## hafnium tantalum tin carbide (HfTaSnC) [C222, orthorhombic]
ML-r²SCAN results
energy of formation: -0.59 eV/atom

## intermetallic Cs$_2$PbSn (310) [C2/c, monoclinic]
ML-r²SCAN+rVV10 results
surface energy: 0.25 J/m2

## cerium gallium nitride (Ce$_3$GaN) [Cmcm, orthorhombic]
ML-r²SCAN results
phonon-limited resistivity at 300 K: 108 μΩ cm

## Mo8P5 on diamond(001)
ML-r²SCAN with HSE06 band edges results
remark: this method failed a lab check
electron barrier: 4.30 eV

## InAs$_2$BO$_6$ (010) [Pnma, orthorhombic]
ML-r²SCAN results
ionization energy: 6.58 eV

## osmium tin sulfide (OsSn$_2$S$_2$) [P2$_1$, monoclinic], (012) surface
ML-r²SCAN results
ionization energy: 4.77 eV

## EuTeI homobilayer
ML-r²SCAN+rVV10 results
remark: this method failed a lab check
work of separation: 0.253 J/m²

## trinickel aluminide in contact with zinc oxide (10$\bar{1}$0)
ML-r²SCAN with HSE06 band edges results
remark: this method failed a lab check
electron barrier: -0.14 eV

## elemental selenium [Fm$\bar{3}$m, cubic], platinum dissolved at low concentration
ML-r²SCAN results
heat of solution from its element: -1.00 eV

## intermetallic Ba$_2$Ag$_3$In [Pmm2, orthorhombic]
ML-r²SCAN results
energy of formation: -0.33 eV/atom

## CaHf4TiCu4PtSb6 [P3m1]
ML-r²SCAN results
predicted band gap: 0.00 eV

## ordered Ba$_2$Mg$_6$In$_{1.5}$Ga$_{1.5}$ [Cm, monoclinic]
ML-r²SCAN results
shear modulus: 22.0 GPa